Note: every value here is a machine-learned estimate of the named method's result; none was calculated or measured. Some random noise has been added.

System: molybdenum disilicide-type MoSi2(101) coated with Al(111), with 0.92 ML of B at the boundary (remark: this method has passed no lab check, and failed one on pairs that react); functional: ML-estimated r2SCAN+rVV10; work of separation: 2.20 J/m2.
The table lists the ML-estimated r2SCAN film-substrate work of separation (including relaxation, with the impurity remaining on the surface where it is more stable) for the interface between Cd(0001) and B-ended Ta2B(001) (CuAl2 structure) containing C at 3.0 atoms per nm² (remark: not checked against measurements) as 1.2 J/m².
For a system consisting of the BaSi/Si(001) heterointerface hosting C on a host lattice site (remark: an idealized interface), the ML-estimated r2SCAN energy of segregation (dopant at the optimal interface site minus dopant in the semiconductor) is -0.3 eV.
The table lists the ML-estimated r2SCAN relaxed work of separation (cost per unit area of detaching the film, with the impurity on the more favourable face) for Os(0001) in contact with C-ended tungsten carbide-type WC(0001) across an interface containing an amount of P equivalent to 0.62 ML (remark: not checked against measurements) as 2.5 J/m².
